1. Ca$_{2}$MgO$_{3}$ (#36), (100) facet, from the bulk band edges: ML-r²SCAN E$_{vac}$ − E$_{VBM}$ 4.36 eV
2. ZnAs$_{2}$Se$_{4}$ (#166), (10$\bar{1}$7) facet, from the bulk band edges: ML-HSE E$_{vac}$ − E$_{VBM}$ 5.26 eV
3. PbSe (Cm), (22-1) surface, from the bulk band edges: ML-HSE E$_{vac}$ − E$_{VBM}$ 4.96 eV
4. FeGa$_{2}$Al (#136), (110) facet, from the bulk band edges: ML-HSE E$_{vac}$ − E$_{VBM}$ 4.61 eV